Q: What does ML-r²SCAN+rVV10 give for NaAgMg₂PdP₂O₁₂S (010) (C2/c)?
A: The VBM depth below vacuum is 5.72 eV.

Q: What does ML-r²SCAN give for the crystalline W₃Zn–a-ZrO₂ interface, with 7 interfacial O atoms per nm² (remark: a learned potential made the glass)?
A: The W_sep (unrelaxed) is 2.77 J/m^2.

Q: What does ML-r²SCAN give for the (101) surface of Fr4Rb6Ti5Te10Se5 (P-1)?
A: The VBM depth below vacuum is 4.23 eV.

Q: What does ML-r²SCAN+rVV10 with HSE06 band edges give for tetragonal TiAl(110) on cubic BAs(111)A, coincidence cell 3 (remark: this method failed a lab check)?
A: The electron Schottky barrier is 1.08 eV.

Q: What does ML-r²SCAN+rVV10 give for tetragonal TiAl(110) grown on cubic MgS(100) (remark: this method failed a lab check)?
A: The work of separation per unit area is 0.97 J/m^2.

Task: estimate the ML-r²SCAN result for the crystalline Mo₃PtC₄–a-ZrO₂ interface (remark: a learned potential made the glass).
Answer: W_sep (unrelaxed) 1.72 J/m^2

Task: estimate the ML-r²SCAN with HSE06 band edges result for phosphorus replacing sulfur in Al₂S₃ (P2₁/c) (remark: further charges may be stable).
Answer: charge-state transition level (+1/0) referenced to the VBM 1.07 eV

Task: estimate the ML-r²SCAN result for Ni₄Au₆La (P4̄m2).
Answer: bare plasma frequency ωpl 3.27 eV

Task: estimate the ML-HSE result for Sr3WO6 (R-3).
Answer: low-frequency dielectric constant 13.2

Task: estimate the ML-r²SCAN+D3 result for Ga–Sb–Te–Se glass (29 at.% Ga, 24 at.% Sb, 34 at.% Te and 13 at.% Se) (remark: a learned potential made the glass).
Answer: predicted E_gap (excl. tail states) 1.28 eV

Q: What does ML-r²SCAN+rVV10 give for P21/c La2SiO5(100) on F-43m Li2AgSb(110) (remark: this method failed a lab check)?
A: The work of separation per unit area is 1.00 J/m^2.

Q: What does ML-r²SCAN give for ZrCs₂As₂ (Ibam)?
A: The low-frequency dielectric constant is 13.1.